According to ML-r²SCAN+rVV10 and r²SCAN, cubic SnSeS$_5$ in F$\bar{4}$3m, cubic has an unsigned hydrostatic piezo coefficient d$_h$ of 0.4 pC/N.

At the ML-r²SCAN level, cubic AgNi$_6$La$_{12}$ in Im$\bar{3}$, cubic shows a magnetization of 0.03 T.

At the ML-r²SCAN+rVV10 level, hexagonal Cu$_2$Ac$_{18}$Ge$_9$Te$_5$Se$_6$ in P$\bar{6}$m2, hexagonal shows an imaginary dielectric function ε$_2$ (interband only) at 2 eV of 8.

At the ML-r²SCAN+SOC level, rhombohedral AcKSe$_2$ in R$\bar{3}$m, rhombohedral shows a CB spin-splitting coefficient α of 0.000 eV Å.

At the ML-r²SCAN+rVV10 level, monoclinic ordered La$_2$Te$_{2.5}$S$_{0.5}$ in C2/m, monoclinic shows a wavelength of the reflectance dip of 512 nm.

At the ML-r²SCAN level, orthorhombic RuPdAc in Imma, orthorhombic shows an energetic preference for ferromagnetism over the lowest-lying alternative ordering of -1 meV per magnetic atom.

According to ML-r²SCAN, tetragonal ordered Mg$_{0.5}$Zn$_{2.5}$Pd$_2$ in P4/mmm, tetragonal has an optical dielectric constant (real part, 633 nm) of -12.

At the ML-r²SCAN level, Zn3Ge3Te6Pd24Rh in R-3m shows a reflectance at 550 nm of 58 %.